To the reader: each result here is what a machine-learned model estimates the named functional would give, not a calculation or measurement. Some random noise has been added.

Checked the ML-predicted HSE06 defect binding energy (pair and separate parts all uncharged, positive means bound) for the nearest-neighbour pair of an interstitial Ni atom and Au occupying one Si site in silicon and got about 1.1 eV.
Q: What is the ML-predicted HSE06 defect binding energy (pair and separate parts all uncharged, positive means bound) for the H_i defect and Ca substituting for Si in adjacent positions in the 3C-SiC lattice? A: 3.0 eV.
The table lists the ML-predicted r2SCAN+rVV10 work of separation after relaxation for the Os(0001)/Fe2P-type Pd2Si(11-21) interface with 13.2 atoms of N per square nanometre (remark: this method has passed no lab check, and failed one on pairs that react) as 2.72 J/m².
We report the ML-predicted HSE06 vacancy-dopant cluster binding energy (amount by which the neutral cluster lies below all its isolated neutral parts) for a cluster of one P and one C substituted next to a vacancy in silicon as 2.3 eV.
With the ML-predicted r2SCAN functional, the relaxed interfacial work of separation for Cu(111) bonded to HfO2(-111) (baddeleyite structure) with a sheet density of 9.2e14 O atoms per cm² in between (remark: not checked against measurements) works out to 0.5 J/m2.
System: an extra H atom between lattice sites at the interface of AuCu3 (relaxed from COD 9013496) on Si(001) (remark: an idealized interface); functional: ML-predicted r2SCAN; best-site segregation energy (interface minus semiconductor interior): about -0.3 eV.
The ML-predicted HSE06 binding energy (energy released when two neutral defects form a neutral pair) for Ge (Fd-3m) with Hf at a site normally held by Ge sitting right next to the N_Ge substitutional defect is 2.3 eV.
The table lists the ML-predicted r2SCAN+rVV10 interfacial work of separation for the CuAu(101)-on-Ni2Si(210) (Co2Si structure) interface carrying 6.4 atoms/nm² of H (remark: this method has passed no lab check, and failed one on pairs that react) as 2.1 J/m².
For interstitial Fe held at a single N2V defect in Si (remark: all defects neutral), the ML-predicted HSE06 incremental interstitial binding energy is 1.3 eV.
The ML-predicted r2SCAN number for the dopant segregation energy (best interface site relative to the semiconductor interior, negative if the interface is preferred) of substitutional P on the Si site at the interface that Si(110) forms with Nb (remark: an idealized interface) is -1.40 eV.
The ML-predicted HSE06 pair binding energy (neutral charge states, negative if unbound) for the Mo-on-Si substitution with an extra Mn atom between lattice sites as its nearest neighbour in Si (Fd-3m) is 2.32 eV.
The interface segregation energy for an extra vanadium atom between lattice sites at the interface of Ge(111) with an overlayer of Al (remark: an idealized interface), according to ML-predicted r2SCAN, is -2.3 eV.
